Surrogate-model predictions

- cubic HfO2(111)/CsBr(110) interface: ML-r2SCAN+rVV10 work per unit area to separate the interface into two free surfaces 0.39 J m⁻²
- I4/mcm Ta5Ge3(110) on R3m GeTe(11-20): ML-r2SCAN+rVV10 (remark: this method failed a lab check: work of separation) work per unit area to separate the interface into two free surfaces 2.3 J m⁻²
- Al(100)/Hf3Te2(001) interface: ML-r2SCAN+rVV10 work per unit area to separate the interface into two free surfaces 0.39 J m⁻²
- Th(100)/KSmS2(0001) interface: ML-r2SCAN+rVV10 (remark: this method failed a lab check: work of separation) work per unit area to separate the interface into two free surfaces 0.57 J m⁻²
- LaYO3(100)/TiS3(001) interface: ML-r2SCAN+rVV10 work per unit area to separate the interface into two free surfaces 0.58 J m⁻²
- TaSi2(10-10)/AgInO2(01-12) interface: ML-r2SCAN+rVV10 (remark: this method failed a lab check: work of separation) work per unit area to separate the interface into two free surfaces 2.27 J m⁻²
- Fd-3m YIr2(100) on Fm-3m CaO(100): ML-r2SCAN+rVV10 (remark: this method failed a lab check: work of separation) work per unit area to separate the interface into two free surfaces 1.13 J m⁻²
- I4/mcm Ta2Ni(101) on P-3m1 CaI2(0001): ML-r2SCAN+rVV10 (remark: this method failed a lab check: work of separation) work per unit area to separate the interface into two free surfaces 0.38 J m⁻²
- Fd-3m YNi2(100) on P63mc CuI(10-10): ML-r2SCAN+rVV10 (remark: this method failed a lab check: work of separation) work per unit area to separate the interface into two free surfaces 1.82 J m⁻²
- CaIn2P2(0001)/SrGd2O4(001) interface: ML-r2SCAN+rVV10 work per unit area to separate the interface into two free surfaces 0.96 J m⁻²
- Ru4Si3(010)/TaN(11-20) [P-6m2] interface: ML-r2SCAN+rVV10 work per unit area to separate the interface into two free surfaces 3.55 J m⁻²
- AuSn(0001)/SrMg2As2(0001) interface: ML-r2SCAN+rVV10 (remark: this method failed a lab check: work of separation) work per unit area to separate the interface into two free surfaces 1.87 J m⁻²
- Co2Si(100)/TiSi2(021) [Cmcm] interface: ML-r2SCAN+rVV10 work per unit area to separate the interface into two free surfaces 4.87 J m⁻²
- ThTe(111)/ScGe2(010) interface: ML-r2SCAN+rVV10 work per unit area to separate the interface into two free surfaces 2.75 J m⁻²
- CoAl(110) in contact with Si-terminated RuSi(111) (caesium chloride type): ML-r2SCAN+rVV10 (remark: this method has passed no lab check, and failed one on pairs that react) reversible work per unit area to separate the interface into two free surfaces 3.5 J m⁻²
- Li(110)/ScAl3(111) interface: ML-r2SCAN+rVV10 work per unit area to separate the interface into two free surfaces 1.55 J m⁻²